To the reader: each result here is what a machine-learned model estimates the named functional would give, not a calculation or measurement. Some random noise has been added.

For the interface segregation energy for aluminum occupying one Ge site at the boundary between Ge (110) and a film of HfSi (remark: an idealized interface), the ML-estimated r²SCAN value is -0.6 eV.
The ML-estimated HSE06 number for the complex binding energy (neutral defects, positive if bound) of the Be-Y pair (Be_Ge–Y_Si) in zincblende SiGe (an ordered alloy) is 1.76 eV.
The binding energy of the complex (isolated defects minus complex) for neutral defects for the N–Ba complex (N_i–Ba_W) in tungstenite (tungsten disulfide) (P63/mmc), according to ML-estimated HSE06, is about 1.4 eV.
We consider one carbon atom in place of a host Si atom where Pd5In3 (relaxed from COD 1539292) meets Si (111) (remark: an idealized interface), for which the ML-estimated r²SCAN segregation energy per dopant atom is about -0.4 eV.
Note that the ML-estimated HSE06 complex binding energy (neutral defects, energy released on pairing) for Nb replacing N complexed with In replacing N in sinoite (disilicon dinitride oxide) is 0.2 eV.
Entry for the complex formed when chlorine at an interstitial site joins the AsV cluster in Ge: ML-estimated HSE06 trap binding energy (last interstitial only, all species neutral, positive if trapped) = 2.54 eV.
In the ML-estimated r²SCAN description of CuZn (110) bonded to MgO (110) (rock salt structure) with 9.4e14 atoms/cm² of boron in between (remark: not checked against measurements), the relaxed work of separation (cost per unit area of detaching the film, with the impurity on the more favourable face) is 1.93 J/m2.
With ML-estimated HSE06, the incremental binding energy (separate cluster and interstitial minus the combined complex, all neutral) for the N_i defect bound to the vacancy-centred Al2V cluster in Si-I is 5.26 eV.
Going by ML-estimated HSE06, the association energy (neutral pair from neutral constituents, positive if bound) for Ru on Si's site next to Zn on Si's site in Si2N2O (Cmc21) should be 2.4 eV.
